Machine-learning estimates, not calculations

ML-HSE06 gives the Mg_Ga-H_i complex in wurtzite GaN an energy gain upon Mg_Ga(-1) + H_i(+1) → Mg_Ga–H_i(0) of 1.12 eV.